Surrogate-model predictions

Calculations on the ErAs(100)/ZrTe3(001) interface with ML-predicted r2SCAN+rVV10 yield a work of separation of 0.6 J/m2.
Calculations on the TmIn3(110)/BaSb2O6(10-11) interface with ML-predicted r2SCAN+rVV10 (remark: this method failed a lab check: work of separation) yield a work of separation of 2.2 J/m2.
With ML-predicted r2SCAN+rVV10, we obtain for the CaAg(010)/NiAs(10-11) interface a work of separation of 2.1 J/m2.
Calculations on the YSF(10-10)/AuBr(001) interface with ML-predicted r2SCAN+rVV10 yield a work of separation of 0.2 J/m2.